Estimated by a model fitted to DFT

ML-HSE06 run on 4H-SiC, Bi replacing a C atom next to a Ga_Si substitution finished: charge-conserving binding energy for Bi_C(+2) + Ga_Si(-1) → Bi_C–Ga_Si(+1) = 1.42 eV